Output of a DFT surrogate for possibly hypothetical materials.

ML-r²SCAN+rVV10 run on MgCa3Te4 [Pmn21] finished: energy of formation = -1.56 eV per atom
ML-DD-RSH-CAM run on triclinic Nb2Se9 [P-1], selenium-site phosphorus (remark: further charges may be stable) finished: transition level above valence band (0/-1) = 0.88 eV
ML-r2SCAN run on Zr4Mo7SeO32 [P1] (remark: without LO-TO splitting) finished: top optical phonon = 1047 cm⁻¹
ML-r2SCAN run on monoclinic CrNb7Sb4Th [C2/m] finished: shear modulus = 63 GPa